Within ML-r2SCAN and r2SCAN+rVV10, Mg1 Na1 S3 Y1 [#63] is found to have a high-frequency dielectric constant of 4.4. Li2 S1 Se1 Te1 Zr1 [#38] (at T = 300 K) was studied in ML-DFT (r2SCAN), where its κ_lat without phonon-isotope scattering equals 4 W/(m K). Within ML-DFT (r2SCAN), the (110) surface of Nb4N3O [Cmmm] is found to have a γ_surf of 2.0 J m⁻². K5LaS4 [C2/m] was studied in ML-r2SCAN+rVV10, where its effective mass of electrons equals 0.7 m_e.